Predictions of a model fitted to DFT

ML-r²SCAN+rVV10 shifted to the HSE06 gap gives ZnLi2Br4 (space group #121) a long-wavelength Δn of 0.0086. ML-r²SCAN+rVV10 shifted to the HSE06 gap predicts that BaSe (space group #176) has a refractive index at 589 nm (E ⊥ c) of 2.25. ML-r²SCAN+rVV10 with HSE06 band edges predicts that F-43m CdSe(110) on P63mc CuI(10-10) has a conduction band discontinuity ΔEc (positive if higher in CdSe) of -1.91 eV. ML-r²SCAN gives Rh4PtNi3Fe7 (space group #25) a ρ0λ along the best axis of 9.5 ×10⁻¹⁶ Ω m². ML-r²SCAN gives Ru2In3Zn8Mg3 (space group #25) a ratio of bulk modulus to shear modulus of 2.10. ML-r²SCAN+SOC gives SrYPS (space group R3m) a spin-splitting energy ΔE (VB) of 0.00 meV. ML-r²SCAN gives Er6SiGePt10 (space group #74) an Im ε_inter at ħω = 1.25 eV of 28.6. ML-r²SCAN predicts that Al5Zr2Rh (space group #139) has a longitudinal speed of sound of 6.53 km/s. ML-r²SCAN predicts that ZnCoTi4 (space group #12) has a real dielectric function ε1(633 nm) of 0.4. ML-r²SCAN predicts that ScZrAs (space group #38) has a position of the reflectivity dip of 443 nm. ML-r²SCAN predicts that Ti3CuGa3 (space group C2/m) has an optical reflectivity R at 450 nm of 44.5 %. ML-r²SCAN predicts that SnCdAg2Se2S2 (space group #42) (at 300 K) has a thermal-conductivity-weighted median phonon lifetime of 3.05 ps. ML-r²SCAN gives MnRbAs (space group #129) a bandwidth of spin-wave excitations of 108 meV. ML-r²SCAN with HSE06 band edges predicts that Bi_{O} in BaSi2C2O6F2 (space group #63) (remark: further charges may be stable) has an acceptor level (0/-) below Ec of 2.24 eV. ML-r²SCAN predicts that CuRh2Ca (space group #166) has an avg. Im ε_inter for λ from 800 to 2500 nm of 50.2. ML-r²SCAN predicts that Ba2Ca3Ga5Si5 (space group P-6m2) has a transverse sound velocity of 3.23 km/s.